According to ML-r2SCAN+rVV10, the MnI2 bilayer (remark: this method failed a lab check) has a work of separation of 0.20 J/m².
According to ML-DFT-r2SCAN, Ca4Tl3Cd3Ge2 (P-6m2) has a predicted band gap of 0.0 eV.